Estimates, from a fitted model

Each compound, then its ML-estimated average atomic volume [Å^3]
HgGe₂PH₅O₃ = 13.38
Tm₂K₂B₂MoO₁₀ = 13.09
Ta₃S₄ = 18.60
Ce₀.₂₅Zr₁.₇₅Cr = 20.1
RbNaMoH₂O₅ = 14.58
Li2SrSi = 22.6
monoclinic P₇H₇BrO₂ (P2₁) = 15.50
SrH9C3Br3N2O2 = 13.31
Cs₃RbSb₂Cl₁₀ = 34.0
C₆H₆Br₂FeO₇ = 13.10
SrZrSn = 29.1
Ge₀.₈₁N₀.₁₉ = 18.81
Zr14CdH36N2Cl4 (P21/c) = 10.13
Bi₂K₃O₁₂Sb₃ = 14.98
Ge3H9N = 12.71
NaCuSe₀.₄Te₀.₆O₄F = 12.89
KNdO₃Sn = 19.08
Mn₂SO₆ = 12.03
Sc₂TiI₄ = 31.3
K₂MgLi₁₂S₂O₁₄ = 10.82
Sr0.05Eu1.95Cd2As3 = 25.8
Al₃Cu₅F₁₉ = 11.39
SmGd₂IO₄ = 18.34
HgNi₂ = 13.53
RbHgP3O9 = 14.81
NaLiZnSbO₄F = 11.29
BaCeGe₂S₆ = 24.5
RbFeP4O12 = 13.63
H₈FeBr₂O₄ = 11.51
MgSn = 24.3
PrMg₀.₂₇Cd₀.₇₃ = 28.5
K₂GeP₂H₂O₈F₂ = 12.86